Crystal & Theory & Remark & Electron barrier [eV] \\
\hline
CaMg2/AlSb(001) & ML-r2SCAN with HSE06 band edges & this method failed a lab check & 0.53 \\